Estimates for ideal, clean interfaces

{"formula": "CoAl(110) on BaWO4(001) (scheelite structure)", "xc": "ML-estimated r2SCAN+rVV10", "remark": "this method failed a lab check: a work of adhesion's change between two substrates", "interfacial cleavage energy [J m-2]": 0.54}
{"formula": "rhombohedral Al2O3(01-12) with a cubic PtAl(110) overlayer", "xc": "ML-estimated r2SCAN+rVV10", "remark": "this method failed a lab check: work of separation", "work of separation (WoS) [J m-2]": 1.85}
{"formula": "cubic SrO(100) with a cubic LaNi2(111) overlayer", "xc": "ML-estimated r2SCAN+rVV10", "remark": "this method failed a lab check: work of separation", "work of separation (WoS) [J m-2]": 0.89}
{"formula": "cubic GaAs(100) with a cubic AlP(100) overlayer", "xc": "ML-estimated r2SCAN+rVV10", "work of separation (WoS) [J m-2]": 2.3}
{"formula": "Cmce CoGe2(201) on P63mc ZnO(11-20)", "xc": "ML-estimated r2SCAN+rVV10", "remark": "this method failed a lab check: work of separation", "work of separation (WoS) [J m-2]": 1.21}
{"formula": "rhombohedral KNdS2(10-14) with a cubic GeTe(110) overlayer", "xc": "ML-estimated r2SCAN+rVV10", "work of separation (WoS) [J m-2]": 0.45}
{"formula": "monoclinic V2Se9(110) with a cubic ScAs(100) overlayer", "xc": "ML-estimated r2SCAN+rVV10", "remark": "this method failed a lab check: work of separation", "work of separation (WoS) [J m-2]": 0.45}
{"formula": "L10 NbIr(101) with an orthorhombic Co2Si(101) overlayer", "xc": "ML-estimated r2SCAN+rVV10", "work of separation (WoS) [J m-2]": 4.71}
{"formula": "trigonal Ag2F(01-11) with a cubic BaNbO3(110) overlayer", "xc": "ML-estimated r2SCAN+rVV10", "work of separation (WoS) [J m-2]": 2.03}
{"formula": "I4/m Nb4N5(001) on I222 Ag2BaSnS4(001)", "xc": "ML-estimated r2SCAN+rVV10", "remark": "this method failed a lab check: work of separation", "work of separation (WoS) [J m-2]": 0.96}
{"formula": "film of Ni(001) on La2O3(0001)", "xc": "ML-estimated r2SCAN+rVV10", "remark": "this method failed a lab check: a work of adhesion's change between two substrates", "interfacial cleavage energy [J m-2]": 1.57}
{"formula": "film of Sb(0001) on Sn-terminated Zr2SnC(0001)", "xc": "ML-estimated r2SCAN+rVV10", "remark": "this method has passed no lab check, and failed one on pairs that react", "interfacial cleavage energy [J m-2]": 0.81}
{"formula": "tetragonal Ta5Si3(110) with a fcc Al(111) overlayer", "xc": "ML-estimated r2SCAN+rVV10", "work of separation (WoS) [J m-2]": 3.62}
{"formula": "hexagonal ScB2(11-20) with a hexagonal TaS2(0001) overlayer", "xc": "ML-estimated r2SCAN+rVV10", "work of separation (WoS) [J m-2]": 1.7}
{"formula": "rhombohedral KYS2(10-14) with a hexagonal LaZn5(10-10) overlayer", "xc": "ML-estimated r2SCAN+rVV10", "remark": "this method failed a lab check: work of separation", "work of separation (WoS) [J m-2]": 0.95}
{"formula": "antiperovskite Na3OCl(100) with a hexagonal ZrB2(10-11) overlayer", "xc": "ML-estimated r2SCAN+rVV10", "remark": "this method failed a lab check: work of separation", "work of separation (WoS) [J m-2]": 1.5}
{"formula": "film of Zn(0001) on Sn-terminated Zr2SnC(0001)", "xc": "ML-estimated r2SCAN+rVV10", "remark": "this method has passed no lab check, and failed one on pairs that react", "interfacial cleavage energy [J m-2]": 1.39}
{"formula": "Fd-3m LaPt2(110) on P4/mmm CoPt(001)", "xc": "ML-estimated r2SCAN+rVV10", "work of separation (WoS) [J m-2]": 3.61}
{"formula": "Pm-3n Mo3Si(100) on P63/mmc Tm(10-10)", "xc": "ML-estimated r2SCAN+rVV10", "work of separation (WoS) [J m-2]": 3.47}
{"formula": "P6222 NbSi2(10-10) on Fm-3m HgF2(110)", "xc": "ML-estimated r2SCAN+rVV10", "remark": "this method failed a lab check: work of separation", "work of separation (WoS) [J m-2]": 3.45}
{"formula": "I4/mcm CuAl2(101) on P2/c MgWO4(010)", "xc": "ML-estimated r2SCAN+rVV10", "remark": "this method failed a lab check: work of separation", "work of separation (WoS) [J m-2]": 0.75}
{"formula": "Fd-3m LiZn(110) on Im-3m Na(100)", "xc": "ML-estimated r2SCAN+rVV10", "work of separation (WoS) [J m-2]": 0.84}
{"formula": "cubic ScPt(110) with a cubic Ir(111) overlayer", "xc": "ML-estimated r2SCAN+rVV10", "work of separation (WoS) [J m-2]": 4.12}
{"formula": "film of Tl(0001) on SnO(001)", "xc": "ML-estimated r2SCAN+rVV10", "remark": "this method failed a lab check: a work of adhesion's change between two substrates", "interfacial cleavage energy [J m-2]": 0.4}